Surrogate-model predictions

beta-gallium sesquioxide, Ga-site Li next to a native O interstitial
functional: ML-predicted HSE
remark: shallow levels aren't counted
ε(−/2−) − E_v: 2.6 eV

tetragonal tin(II) oxide (P4/nmm, No. 129), interstitial W diffusion, 1+ charge state
functional: ML-r²SCAN
migration barrier: 1.11 eV

zircon-type ZrSiO4, Si-site Ba next to Si-site Mn
functional: estimated HSE
complex binding energy (neutral defects, energy released on pairing): 0.84 eV

zincblende gallium monoarsenide (F-43m, No. 216), Ga-site Cd next to a vacancy on the Ga sublattice
functional: ML-estimated HSE
remark: shallow levels aren't counted
ε(3−/4−) − E_v: 1.22 eV

zincblende zinc monoselenide, vacancy on the Zn sublattice next to an O interstitial defect
functional: ML-HSE
remark: shallow levels aren't counted
ε(−/2−) − E_v: 1.11 eV

GeO2 (P3121), Te migration by the vacancy mechanism, α-quartz, on O's site, paired with a vacancy of O, charge +2
functional: surrogate r²SCAN
migration barrier: 3.09 eV

4H-SiC (P63mc), Al on Si's site next to Sn on C's site
functional: estimated HSE
complex binding energy ((Al_Si-Sn_C)[0] formed from Al_Si[−] + Sn_C[+], energy released on pairing): 0.86 eV

rutile tin(IV) oxide, Sn-site La next to a Fe interstitial defect
functional: ML-predicted HSE
remark: shallow levels aren't counted
ε(+/0) − E_v: 2.35 eV

cubic boron monoarsenide, As-on-B antisite next to B-site Cd
functional: surrogate HSE
remark: shallow levels aren't counted
ε(+/0) − E_v: 1.27 eV

2H-tungsten(IV) selenide, W-site Mo next to W-site Na
functional: ML-estimated HSE
remark: shallow levels aren't counted
ε(+/0) − E_v: 0.03 eV

HfO2 (Pca21), Mo on Hf's site next to Sr on Hf's site
functional: ML-predicted HSE
complex binding energy ((Mo_Hf-Sr_Hf)[3−] formed from Mo_Hf[−] + Sr_Hf[2−], energy released on pairing): -0.13 eV

Cu2O (Pn-3m), Ar migration by the interstitial mechanism, cuprite, charge 0
functional: estimated r²SCAN
migration barrier: 0.38 eV

A-lanthanum sesquioxide, La-site Fe next to La-site Y
functional: ML-HSE
remark: shallow levels aren't counted
ε(0/−) − E_v: 2.75 eV

wurtzite gallium mononitride, Ga-site B next to Ga-site Ba
functional: ML-predicted HSE
remark: shallow levels aren't counted
ε(+/0) − E_v: 0.64 eV

zincblende zinc telluride (F-43m, No. 216), interstitial Bi diffusion, 1+ charge state
functional: estimated r²SCAN
migration barrier: 0.86 eV

β-trisilicon tetranitride, Si-site Sn next to a C interstitial defect
functional: ML-HSE
remark: shallow levels aren't counted
ε(2−/3−) − E_v: 5.67 eV

α-quartz silicon(IV) oxide (P3221, No. 154), Si-site B next to Si-site Na
functional: estimated HSE
complex binding energy ((B_Si-Na_Si)[−] formed from B_Si[−] + Na_Si[0], energy released on pairing): 2.14 eV

monoclinic zirconium(IV) oxide (P21/c, No. 14), Zr-site Ga next to a N interstitial defect
functional: estimated HSE
complex binding energy ((Ga_Zr-N_i)[2+] formed from Ga_Zr[−] + N_i[3+], energy released on pairing): 2.1 eV

CuAu-type In0.5Ga0.5As, In-site Nb next to Ga-site Re, chemically ordered alloy
functional: surrogate HSE
complex binding energy ((Nb_In-Re_Ga)[2+] formed from Nb_In[0] + Re_Ga[2+], energy released on pairing): 0.15 eV

wurtzite zinc monoxide (P63mc, No. 186), Zn-site Be next to Zn-site Na
functional: estimated HSE
complex binding energy (Fermi energy at mid-gap, energy released on pairing): 0.18 eV

ordered Hf0.5Zr0.5O2 (Pc, No. 7), Hf-site P next to Hf-site Ta, chemically ordered alloy
functional: estimated HSE
remark: shallow levels aren't counted
E_c − ε(2−/3−): 0.59 eV

HfSiO4 (I41/amd), Y on Hf's site next to interstitial F
functional: surrogate HSE
complex binding energy ((Y_Hf-F_i)[−] formed from Y_Hf[−] + F_i[0], energy released on pairing): 0.43 eV

cubic aluminium arsenide, Al-site La next to a H interstitial defect
functional: ML-HSE
complex binding energy ((La_Al-H_i)[+] formed from La_Al[0] + H_i[+], energy released on pairing): 0.42 eV

Si (Fd-3m), Be migration by the interstitial mechanism, diamond-cubic, charge 0
functional: ML-r²SCAN
migration barrier: 0.73 eV